# Values estimated by a neural network for real and hypothetical materials (not calculations)

[ML-r2SCAN] cubic Y₃KF₁₀: electron Fröhlich coupling constant = 6
[ML-r2SCAN] MgBa₄Si₂N₆ (Fddd): electron Fröhlich coupling constant = 2.5
[ML-r2SCAN] In₂Mg₃O₆ (R3m): electron Fröhlich coupling constant = 1.4
[ML-r2SCAN] SrRbB₃O₆ (C222₁): electron Fröhlich coupling constant = 3.3
[ML-r2SCAN] ScYTl₂S₄ (P2/m): electron Fröhlich coupling constant = 2.3
[ML-r²SCAN+rVV10 and r²SCAN] CuSb2F12 (P-1): electron Fröhlich coupling constant = 10
[ML-r2SCAN] Fe₃InCd₄O₁₀ (C2/m): electron Fröhlich coupling constant = 1.1
[ML-r2SCAN] Na3AlO3 (C2/m): electron Fröhlich coupling constant = 2.7
[ML-r2SCAN] YSO₅H (P2₁/c): electron Fröhlich coupling constant = 6
[ML-r2SCAN] Pr(SO4)(OH) (P-1): electron Fröhlich coupling constant = 6
[ML-r2SCAN] CH₅BN₂S (Pnma): electron Fröhlich coupling constant = 2.9
[ML-r2SCAN] W₄BiGa₃La₄O₂₄ (Pm): electron Fröhlich coupling constant = 5
[ML-r²SCAN+rVV10 and r²SCAN] Al₄Te₃Se₂S (Cmc2₁): electron Fröhlich coupling constant = 0.7
[ML-r²SCAN+rVV10 and r²SCAN] YbKBr₃ (Pnma): electron Fröhlich coupling constant = 2.8
[ML-r2SCAN] SnCuO₃ (Imma): electron Fröhlich coupling constant = 2.2
[ML-r2SCAN] SrP2O6 (P21/c): electron Fröhlich coupling constant = 3.0